Machine-learning estimates, not calculations

ML-HSE06 gives a pair made of Mn incorporated on the Sn sublattice and a vacancy on the Sn sublattice in rutile stannic oxide (remark: shallow levels aren't counted) a transition level ε(-1/-3) measured from the VBM of 2.25 eV.
ML-estimated HSE06 gives Sn migration by the interstitial mechanism in CdTe [F-43m] (zinc-blende, charge +2) a migration barrier of 0.89 eV.
ML-r²SCAN predicts that Te$_\text{i}$ migration in wurtzite aluminum nitride [P6$_{3}$mc, No. 186] (neutral) has a migration barrier of 1.42 eV.
estimated r²SCAN predicts that N$_\text{i}$ migration in rhombohedral yttrium oxyfluoride [R$\bar{3}$m, No. 166] (+1 charge state) has a migration barrier of 1.47 eV.
estimated HSE06 gives a pair made of Ga incorporated on the C sublattice and a Cu interstitial defect in 3C-silicon carbide [F$\bar{4}$3m, No. 216] a pair binding energy ((Ga$_\text{C}$–Cu$_\text{i}$)$^{×}$ from Ga$_\text{C}$′ + Cu$_\text{i}^{•}$, > 0 is attractive) of 0.97 eV.
ML-HSE06 gives a pair made of I incorporated on the O sublattice and Ti incorporated on the Hf sublattice in baddeleyite-type hafnia (remark: shallow levels aren't counted) a transition level ε(0/-1) measured from the VBM of 4.94 eV.
estimated HSE06 predicts that Sb migration by the interstitial mechanism in Ge [Fd-3m] (diamond-cubic, charge +1) has a migration barrier of 1.05 eV.
estimated HSE06 predicts that Mo on Ga's site next to Ta on Ga's site in wurtzite GaN [P63mc] has a pair binding energy ((Mo$_\text{Ga}$–Ta$_\text{Ga}$)$^{×}$ from Mo$_\text{Ga}^{×}$ + Ta$_\text{Ga}^{×}$, > 0 is attractive) of 0.67 eV.
surrogate HSE06 gives a pair made of Cu incorporated on the Al sublattice and a vanadium interstitial defect in theta-aluminum oxide a pair binding energy ((Cu$_\text{Al}$–vanadium$_\text{i}$)$^{×}$ from Cu$_\text{Al}$′ + vanadium$_\text{i}^{•}$, > 0 is attractive) of 2.98 eV.
ML-estimated HSE06 predicts that interstitial Cr next to interstitial Ni in hexagonal La2O3 [P-3m1] has a pair binding energy ((Cr$_\text{i}$–Ni$_\text{i}$)$^{•}$ from Cr$_\text{i}^{•}$ + Ni$_\text{i}^{×}$, > 0 is attractive) of 0.43 eV.
estimated r²SCAN predicts that Zn$_\text{i}$ migration in zircon-type hafnium orthosilicate [I4$_{1}$/amd, No. 141] (+1 charge state) has a migration barrier of 0.11 eV.
ML-HSE06 predicts that a pair made of Sn incorporated on the B sublattice and a Cu interstitial defect in h-boron nitride (remark: shallow levels aren't counted) has a transition level ε(0/-1) measured from the VBM of 5.21 eV.
estimated HSE06 gives a pair made of a substitutional Si impurity and a substitutional Sr impurity in carbon [Fd$\bar{3}$m, No. 227] a pair binding energy ((Si$_\text{C}$–Sr$_\text{C}$)$^{••}$ from Si$_\text{C}^{×}$ + Sr$_\text{C}^{••}$, > 0 is attractive) of 1.35 eV.
surrogate HSE06 predicts that W$_\text{i}$ migration in monoclinic zirconium dioxide [P2$_{1}$/c, No. 14] (+3 charge state) has a migration barrier of 2.66 eV.
ML-predicted HSE06 predicts that a pair made of Ta incorporated on the Be sublattice and a Cl interstitial defect in wurtzite beryllia [P6$_{3}$mc, No. 186] has a pair binding energy ((Ta$_\text{Be}$–Cl$_\text{i}$)$^{×}$ from Ta$_\text{Be}^{•}$ + Cl$_\text{i}$′, > 0 is attractive) of 2.36 eV.
ML-r²SCAN predicts that C$_\text{i}$ migration in bixbyite scandia [Ia$\bar{3}$, No. 206] (neutral) has a migration barrier of 2.24 eV.